# Values estimated by a neural network for real and hypothetical materials (not first-principles results)

Calculations on MgPt5As (P4/mmm) with ML-r²SCAN (remark: without LO-TO splitting) yield a highest Γ-point phonon frequency of 261 cm^-1.

Calculations on Ho6O12P (R-3, no. 148) with ML-r²SCAN yield a ΔHf of -3.5 eV atom⁻¹.

With ML-r2SCAN+rVV10 with HSE06 band edges, we obtain for the cubic NaCl (100)/trigonal Ba5Nb4O15 (0001) heterojunction a valence band discontinuity ΔEv (positive if higher in the film) of -0.4 eV.

With ML-r²SCAN, we obtain for GdMnPb2S5 (Cmc2_1, no. 36) (remark: without LO-TO splitting) a highest Γ-point phonon frequency of 352 cm^-1.

Calculations on BaBi2Co2O8Ra (P-1, no. 2) with ML-r2SCAN+U and HSE06 yield an electronic contribution to the dielectric constant of 4.1.

Calculations on CuFe4MgO8 (C2/m, no. 12) with ML-r2SCAN+U and HSE06 yield a low-frequency dielectric constant of 14.

Calculations on AsRbSn (P6_3mc, no. 186) with ML-r2SCAN+rVV10 yield a low-frequency dielectric constant of 12.

Calculations on BeInAlSe4 (I-4) with ML-HSE06+D3 yield an estimated band-gap energy of 2.8 eV.